Machine-learning estimates, not calculations

compound	symmetry	system	functional	pair binding energy for a Fermi level at the host's own trapped hole's level [eV]
monoclinic HfO2	P21/c	one Mg atom in place of a host Hf atom immediately neighbouring substitutional Cd on the Hf site	ML-estimated HSE06	0.49